Estimates, from a fitted model

# ML-estimated fundamental band gap [eV]; ML-estimated bulk modulus [GPa]; ML-estimated Young's modulus E [GPa]
Er₀.₁₆Bi₁.₈₄S₃, 1.12 41 52
PIO, 2.88 13 23
Ba₂LaScTe₅, 1.16 36 51
RbSmCo₃SiSe₇, 1.22 34 50
Ga₉AgTe₁₄, 1.08 33 45
Cu2V4O11, 1.74 61 100
AgCuSnSe₃, 0.72 53 45
Ca₂FeO₆P, 2.31 150 180
Bi₁.₇Sb₀.₃Te₁.₃₆Se₁.₆₄ [#166], 0.23 44 51
Ti₂Ag₁₉O₉F₁₀, 2.03 79 41
As3Ba2PS9, 2.65 24 33
Na₀.₁K₀.₉YbSe₂, 1.95 43 54
AgBiBaSe3, 0.98 39 52
SrHgSiSe₄, 2.59 38 45
Rb₀.₁₉Cs₀.₈₁PbI₃, 1.87 12 16
CrIn₂FeO₆, 1.88 200 210